Estimated by a model fitted to DFT

## I4/mmm Hf3Te2(001) on P2/c YTaO4(001)
ML-estimated r²SCAN+rVV10 results
remark: this method failed a lab check: work of separation
work of separation: 0.53 J/m²

## NiSb(0001) [P63/mmc] grown on MnF2(100) [P42/mnm]
ML-estimated r²SCAN+rVV10 results
remark: this method failed a lab check: work of separation
work of separation: 0.86 J/m²